Learned estimates of DFT results.

ML-r2SCAN+rVV10 predicts that K10Sc5Sb15Se8S12 in R-3m has an estimated energy band gap of 0.47 eV.

ML-r2SCAN+rVV10 predicts that Sn(101)/single-layer PtSe2 has an unrelaxed work of adhesion of 0.48 J/m².

ML-r2SCAN+rVV10 gives a-Si58N37O5 (ρ = 2.690 g/cm³) (remark: a learned potential made the glass) a formation energy relative to the pure elements of -0.78 eV/atom.

ML-r2SCAN+D4 predicts that rhombohedral Si3Te4 in R-3m has a modulus of elasticity in shear of 14.4 GPa.

ML-DFT-r2SCAN predicts that Fe5S3 in Pnnm has a plasma frequency of 1.23 eV.

ML-DFT-r2SCAN gives CrInCoSO3 in P1 (at 300 K) a k_L (no isotope scattering) of 4.7 W m-1 K-1.

ML-DFT-r2SCAN gives KNaMgGeBi3O8 in Imm2 a modulus of elasticity in shear of 29.8 GPa.

ML-DFT-r2SCAN gives monoclinic Lu3Ce2PuN6 in C2/m an estimated energy band gap of 0.00 eV.

ML-r2SCAN+U gives monoclinic La6Te4Ir8O33 in C2/c a modulus of elasticity in shear of 55 GPa.

ML-r2SCAN+rVV10 predicts that rhombohedral LiSiS in R-3m has an isotopically pure average lattice thermal conductivity at 300 K (r2SCAN, BTE) of 8.8 W m-1 K-1.

ML-r2SCAN+rVV10 gives the (102) monoclinic Ac2ZnHfSe6 surface in P21/c an ionization potential (IP) of 5.50 eV.

ML-RPBE predicts that the (110) tetragonal Ni3Te surface in I4/mmm has a *OH adsorption energy ΔE from RPBE of 0.45 eV.